Rough figures, taken from calculations and perturbed at random

{"compound": "α-quartz SiO2", "space_group": "P3221", "system": "B on Si's site next to Ge on Si's site", "method": "approximate HSE06", "E_b (positive = bound) for neutral defects [eV]": -0.28}
{"compound": "monoclinic ZrO₂", "space_group": "P2₁/c, No. 14", "system": "Al_{Zr}-Ca_{Zr}", "method": "approximate HSE06", "remark": "the host may rearrange around Al_Zr–Ca_Zr(0); the host may rearrange around Al_Zr–Ca_Zr(-1)", "charge-state transition level (0/-) referenced to the VBM [eV]": 0.77}
{"compound": "hexagonal La₂O₃", "space_group": "P3̄m1, No. 164", "system": "Si_{La}-Hᵢ", "method": "approximate HSE06", "E_b (positive = bound) for Si_{La}⁻ + Hᵢ⁻ -> (Si_{La}–Hᵢ)²⁻ [eV]": 0.54}
{"compound": "ZrSiO4", "space_group": "I41/amd", "system": "Al on Si's site next to Al on Si's site", "method": "approximate HSE06", "E_b (positive = bound) for Al_{Si}⁰ + Al_{Si}⁰ -> (Al_{Si}–Al_{Si})⁰ [eV]": 0.76}
{"compound": "4H-SiC", "system": "As_{Si}-Be_{Si}", "method": "approximate HSE06", "remark": "at or just beyond a band edge in HSE06", "charge-state transition level (+/0) referenced to the VBM [eV]": -0.54}
{"compound": "gallium antimonide GaSb", "system": "Hᵢ diffusion, -1 charge state", "method": "approximate r²SCAN", "3D migration barrier [eV]": 0.18}
{"compound": "HfO2", "space_group": "Pca21", "system": "F on O's site next to interstitial O", "method": "approximate HSE06", "remark": "F_O–O_i(-1) has rearranged away from the named sites", "E_b (positive = bound) for F_{O}⁺ + Oᵢ²⁻ -> (F_{O}–Oᵢ)⁻ [eV]": 1.4}
{"compound": "zinc oxide ZnO", "system": "point defect Sn_{Zn}", "method": "approximate HSE06", "remark": "at or just beyond a band edge in HSE06", "charge-state transition level (+/0) referenced to the VBM [eV]": 3.13}
{"compound": "diamond cubic Si", "space_group": "Fd-3m", "system": "In on Si's site next to Zn on Si's site", "method": "approximate HSE06", "E_b (positive = bound) for In_{Si}⁰ + Zn_{Si}⁰ -> (In_{Si}–Zn_{Si})⁰ [eV]": 1.3}
{"compound": "wurtzite GaN", "space_group": "P63mc", "system": "C on Ga's site next to Zn on Ga's site", "method": "approximate HSE06", "charge-state transition level (+/0) referenced to the VBM [eV]": 0.59}
{"compound": "BAs", "space_group": "F-43m", "system": "Ag migration by the interstitial mechanism, zinc-blende, charge +1", "method": "approximate r²SCAN", "3D migration barrier [eV]": 1.25}
{"compound": "β-Si3N4", "space_group": "P63/m", "system": "C on N's site next to O on N's site", "method": "approximate HSE06", "remark": "the host may rearrange around O_N(0)", "E_b (positive = bound) for neutral defects [eV]": 3.15}